ML-r2SCAN+U and HSE06 gives FeW(As2O7)2 (P1, #1) a lattice contribution to the static dielectric constant of 7.2. ML-DFT (r2SCAN) gives La2O2(SeO4) (Ccce, #68) a lattice contribution to the static dielectric constant of 10.2. ML-r2SCAN and r2SCAN+rVV10 predicts that MgSnNP (I2_12_12_1, #24) has a lattice contribution to the static dielectric constant of 3.57. ML-r2SCAN and r2SCAN+rVV10 predicts that K2O (potassium oxide) (Fm-3m, #225) has a lattice contribution to the static dielectric constant of 4.7. ML-DFT (r2SCAN) gives Mg2ScTaN4 (Pmn2_1, #31) a lattice contribution to the static dielectric constant of 5.7. ML-r2SCAN and r2SCAN+rVV10 predicts that Zn2P7Br (P2_1/m, #11) has a lattice contribution to the static dielectric constant of 2.62. ML-r2SCAN+U and HSE06 predicts that CaW2O4 (Pnma, #62) has a lattice contribution to the static dielectric constant of 7.1. ML-DFT (r2SCAN) gives PbTaF7 (P21/m) a lattice contribution to the static dielectric constant of 18.4. ML-DFT (r2SCAN) gives Sc2Al3GaO9 (C2, #5) a lattice contribution to the static dielectric constant of 9.0. ML-r2SCAN and r2SCAN+rVV10 predicts that Cs10Zr2Br4O7 (R-3c, #167) has a lattice contribution to the static dielectric constant of 5.2. ML-DFT (r2SCAN) predicts that SmBiO2Te (I4mm, #107) has a lattice contribution to the static dielectric constant of 54. ML-DFT (r2SCAN) gives Sr3SnO4 (I-43m, #217) a lattice contribution to the static dielectric constant of 17.0.